We used a machine-learned model to estimate what the named method would give for every value below; these are not calculations or measurements. Some random noise has been added.

For In(101) deposited over H at a dose of 1.1e15 cm^-2 on MoN(0001) (remark: this method has passed no lab check, and failed one on pairs that react), the work of separation (relaxed, with the impurity staying on whichever surface gives the lower energy) at the estimated r2SCAN+rVV10 level of theory is 0.67 J/m2.
Next is a film of Ga(010) on 4H-type SiC(11-20) with a sheet density of 1.1e15 N atoms per cm² at the interface (remark: this method failed its lab check), where estimated r2SCAN+rVV10 puts the work of separation after relaxation at about 2.7 J/m2.
Density functional theory with estimated r2SCAN+rVV10 puts the work of separation after relaxation for the interface between Al(111) and β-silicon nitride-type Si3N4(10-10) containing F at a dose of 1.1e15 cm^-2 (remark: this method failed its lab check) at 3.06 J/m2.
The predicted separation energy per unit area (after relaxation, impurity kept on the side that minimizes the energy) for Cr(110) bonded to NbN(110) with H at 0.62 monolayer coverage in between (remark: this method has passed no lab check, and failed one on pairs that react), using estimated r2SCAN+rVV10, is 2.4 J/m2.
The estimated r2SCAN+rVV10 functional places the work of separation (relaxed, with the impurity staying on whichever surface gives the lower energy) for Ir(111) deposited over 3.6e14 B atoms per square centimetre on quartz-type GeO2(0001) (remark: this method failed a lab check: a work of adhesion's change between two substrates) at about 0.4 J/m2.
Within the estimated r2SCAN+rVV10 approximation, the impurity-modified work of separation for Mo-ended MoB2(0001) coated with Au(111), with Cl at a dose of 9.1e14 cm^-2 at the boundary (remark: this method has passed no lab check, and failed one on pairs that react) takes the value about 0.4 J/m2.
Q: What is the estimated r²SCAN work of separation for the interface between RuAl(110) and B-ended ZrB2(0001) containing Ti at 1/4 monolayer coverage (remark: not checked against measurements)? A: 2.7 J/m2.
System: CuPd(110) on IrO2(100) with 7.1e14 C atoms per square centimetre between them (remark: this method has passed no lab check, and failed one on pairs that react); functional: estimated r2SCAN+rVV10; impurity-modified work of separation: 2.1 J/m2.
The estimated r²SCAN number for the separation energy per unit area (after relaxation, impurity kept on the side that minimizes the energy) of the interface between Ru(0001) and MgO(110) containing Al at a coverage of 0.60 ML (remark: not checked against measurements) is 2.06 J/m2.
According to estimated r2SCAN+rVV10, the relaxed work of separation for SrHfO3(001) covered first with 12.8 atoms of Al per square nanometre and then with RuAl(110) (remark: this method failed a lab check: a work of adhesion's change between two substrates) equals 1.8 J/m2.
The estimated r2SCAN+rVV10 number for the relaxed work of adhesion of a layer of Pd(001) on a substrate of ZnO(10-10) with Mn impurities at 1.3e15 cm⁻² sandwiched between them (remark: this method failed a lab check: a work of adhesion's change between two substrates) is 2.5 J/m2.
Estimated relaxed separation work (lower of the values for leaving the impurity on the film or on the substrate) for the Ir(001)/Pd2Si(10-11) interface with Cl at 3/4 monolayer coverage (remark: this method has passed no lab check, and failed one on pairs that react) (estimated r2SCAN+rVV10): about 1.2 J/m2.
For reference, the estimated r2SCAN+rVV10 relaxed separation energy per unit area for Mo(110)/Pd2Si(10-11) with 3.5 S atoms per square nanometre between film and substrate (remark: this method has passed no lab check, and failed one on pairs that react) is 1.91 J/m2.
In the case of AgMg(110) in contact with Mg-ended MgB2(0001) across an interface containing 4.5 atoms/nm² of N (remark: not checked against measurements), the relaxed adhesion energy (work per area to split the interface, minimized over which surface keeps the impurity) from estimated r²SCAN is about 2.62 J/m2.
